Surrogate-model predictions

{"formula": "h-BN", "case": "bromine-carbon pair (Br_N–C_B)", "xc": "ML-estimated DFT-HSE06", "association energy (neutral pair from neutral constituents, energy cost of separating the pair) [eV]": 1.39}
{"formula": "ordered Hf₀.₅Zr₀.₅O₂", "sg": "Pc, no. 7", "case": "boron-copper pair (B_Zr–Cuᵢ), an ordered alloy", "xc": "surrogate DFT-HSE06", "association energy (neutral pair from neutral constituents, energy cost of separating the pair) [eV]": 5.24}
{"formula": "baddeleyite (ZrO₂)", "case": "silver-tantalum pair (Ag_Zr–Ta_Zr)", "xc": "ML-estimated DFT-HSE06", "association energy (neutral pair from neutral constituents, energy cost of separating the pair) [eV]": 3.99}
{"formula": "polar orthorhombic HfO₂", "sg": "Pca2₁, no. 29", "case": "carbon-calcium pair (C_O–Ca_Hf)", "xc": "ML-predicted DFT-HSE06", "association energy (C_O•• + Ca_Hf′′ -> (C_O-Ca_Hf)×, energy cost of separating the pair) [eV]": 1.31}
{"formula": "theta-Al₂O₃", "case": "tellurium-sodium pair (Te_O–Naᵢ)", "xc": "ML-DFT-HSE06", "association energy (neutral pair from neutral constituents, energy cost of separating the pair) [eV]": 0.49}
{"formula": "beta-Ga₂O₃", "case": "nitrogen-tellurium pair (N_O–Te_O)", "xc": "ML-predicted DFT-HSE06", "association energy (N_O••• + Te_O•• -> (N_O-Te_O)•••••, energy cost of separating the pair) [eV]": 0.06}
{"formula": "wurtzite GaN", "sg": "P63mc", "case": "Nb on Ga's site next to interstitial O", "xc": "surrogate DFT-HSE06", "association energy (neutral pair from neutral constituents, energy cost of separating the pair) [eV]": 2.01}